Values estimated by a neural network.

ML-hybrid DFT (HSE06) run on Y(HSO4)3·H2O in P-1, (011) surface, from the bulk band edges finished: ionization potential (IP) = 9.56 eV
ML-r2SCAN+rVV10 run on amorphous Hf55Ag45 oxynitride with 21% N (remark: a learned potential made the glass) finished: mass per unit volume = 9.28 g/cm3
ML-DFT (r2SCAN) run on MoV2Zn in P4/mmm, v_Mo^{0}, Mo-rich finished: energy of formation = 3.09 eV
ML-DFT (r2SCAN) run on CaCs2O4Si in Pca2_1, calcium–silicon anti-site defect pair, charge: 0 finished: site-exchange energy for two neighboring atoms = 3.52 eV
ML-DFT (r2SCAN) run on NaO6Se2Y in Pa-3 (remark: without LO-TO splitting) finished: highest phonon wavenumber at q = 0 (without LO–TO splitting) = 867 1/cm
ML-DFT (r2SCAN) run on Cu2Mn2NiO8Ti in P-1, at 300 K finished: lattice contribution to thermal conductivity in the isotopically pure limit = 4.7 W/(m·K)
ML-DFT (r2SCAN) run on amorphous Al76Fe24 oxide (remark: a learned potential made the glass) finished: static relative permittivity = 10.0
ML-DFT (r2SCAN) run on Na2O17Ta4Tl2V2 in R3m finished: enthalpy of formation = -2.63 eV per atom
ML-r2SCAN+U on a learned potential's paths run on GeO3Sn in R-3, oxygen vacancy (V_O) diffusion, ion charge: -2, path: the easiest finished: Em = 1.15 eV
ML-DFT (r2SCAN) run on La/amorphous SiO2 (remark: a learned potential made the glass; this method failed a lab check) finished: EWF = 3.18 eV
ML-hybrid DFT (HSE06) run on As8CaF6GeO12 in P2/m finished: ε_inf = 2.78
ML-HSE06 on a learned potential's paths run on Na3NbO4 in I-43m, sodium vacancy (V_Na) diffusion, ion charge: 1, path: the easiest finished: Em = 0.44 eV
ML-DFT (r2SCAN) run on CaSrZn2O2Se2 in P3m1 finished: static k value = 10.6
ML-DFT (r2SCAN) run on (001)-oriented AcO4Ta surface in I4_1/a finished: ionization potential (IP) = 6.83 eV
ML-PBEsol+U run on CoO8Ra2Rh3 in Cm finished: static k value = 16.8
ML-r2SCAN with HSE06 band edges run on Sc2Pt/GaSb(110) interface (remark: this method failed a lab check) finished: Schottky barrier height for electrons = 0.22 eV
ML-DFT (r2SCAN) run on CaLaO5Th in P4/nmm finished: enthalpy of formation = -3.50 eV per atom
ML-DFT (r2SCAN) run on Mg4NiRh in P4/mmm finished: predicted E_gap = 0.00 eV
ML-r2SCAN+rVV10 run on Cd4S5Sr in R3m, V_Sr^{0}, Sr-rich finished: energy of formation = 6.55 eV
ML-DFT (r2SCAN) run on AgGa5S8 in P-4 (remark: without LO-TO splitting) finished: highest phonon wavenumber at q = 0 (without LO–TO splitting) = 394 1/cm
ML-DFT (r2SCAN) run on AuBaGa11 in C2/m finished: predicted E_gap = 0.00 eV
ML-hybrid DFT (HSE06) run on CdNa2SSe3Si in Pc finished: predicted E_gap = 3.16 eV
ML-DFT (r2SCAN) run on C10H10Cl4OTi2 in P2_1/c finished: conduction-band effective mass = 21.6 m_0
ML-r2SCAN+rVV10 with HSE06 band edges run on RuAl(110)/1L-InSe contact (remark: this method failed a lab check) finished: Schottky barrier height for electrons = 0.84 eV